A fitted model's guesses for materials that may not exist (not calculations):

Crystal, Symmetry, Case, Functional, E_vac − E_CBM [eV]
(110)-oriented orthorhombic Li₁₆K₂P₃N₃ surface, No. 20, from the bulk band edges, ML-r2SCAN+rVV10, 0.85